{"formula": "hexagonal ZrSi2N4(0001) slab", "sg": "P6_3/mmc", "xc": "ML-r2SCAN meta-GGA", "IP [eV]": 6.61}
{"formula": "hexagonal LuScO3", "sg": "P6_3cm", "xc": "ML-r2SCAN meta-GGA", "static dielectric constant κ": 15.4}
{"formula": "triclinic Eu2H12C33NO6F21", "sg": "P-1", "xc": "ML-r2SCAN+rVV10", "me* [m_0]": 23.8}
{"formula": "orthorhombic Na2LiSn3N3", "sg": "Cmc2_1", "xc": "ML-r2SCAN and r2SCAN+rVV10", "static dielectric constant κ": 13.1}
{"formula": "monoclinic NiPdS2ClF5", "sg": "Cc", "xc": "ML-r2SCAN+rVV10", "shear modulus of elasticity [GPa]": 13.3}
{"formula": "SrTiN2", "sg": "P4/nmm", "case": "S on N's site", "xc": "ML-HSE06 hybrid DFT", "remark": "further charges may be stable", "(+1/0) CTL above the VBM [eV]": 1.97}
{"formula": "tetragonal CrFe4Cu7NiRh3", "sg": "P422", "xc": "ML-r2SCAN meta-GGA", "shear modulus of elasticity [GPa]": 70}
{"formula": "triclinic CsH3P2O6(211) slab", "sg": "P-1", "case": "from the bulk band edges", "xc": "ML-HSE06 hybrid DFT", "IP [eV]": 8.24}
{"formula": "junction between ZnxCd1−xSe (x = 0.5) and Hg0.1875Zn0.8125Se0.625Te0.375 grown on InP(110)", "xc": "ML-HSE06 with spin–orbit coupling", "remark": "this method failed a lab check", "CBO (Hg0.1875Zn0.8125Se0.625Te0.375 relative to Zn0.5Cd0.5Se) [eV]": 0.17}
{"formula": "tetragonal Ba2SnO4(001) on a tetragonal ZnGa2Te4(001) substrate, coincidence cell 3", "xc": "ML-r2SCAN+rVV10 with HSE06 band edges", "VBO (Ba2SnO4 relative to ZnGa2Te4) [eV]": -2.28}
{"formula": "amorphous As23Ga7S40Se30", "xc": "ML-r2SCAN+D3", "remark": "a learned potential made the glass", "ΔE_form [eV per atom]": -0.10}
{"formula": "CuAl3PN5", "sg": "P-421m", "case": "interstitial P", "xc": "ML-r2SCAN with HSE06 band edges", "remark": "further charges may be stable", "(+1/0) CTL above the VBM [eV]": 1.76}
{"formula": "amorphous Hf0.62Ti0.2Sr0.18O1.82", "xc": "ML-r2SCAN+rVV10", "remark": "a learned potential made the glass", "density [g cm⁻³]": 7.44}
{"formula": "hexagonal MnCdSi", "sg": "P-62m", "case": "Mn and Cd on each other's sites, charge: 0", "xc": "ML-r2SCAN meta-GGA", "formation energy of a close antisite pair [eV]": 0.27}
{"formula": "Cs2GaTcN4", "sg": "I-4", "case": "(100) surface", "xc": "ML-r2SCAN+rVV10", "IP [eV]": 3.42}
{"formula": "junction between InxGa1−xAs (x = 0.125) and In0.5Ga0.5As0.0625P0.9375 grown on GaAs(001)", "xc": "ML-HSE06 with spin–orbit coupling", "remark": "this method failed a lab check", "CBO (In0.5Ga0.5As0.0625P0.9375 relative to In0.125Ga0.875As) [eV]": 0.28}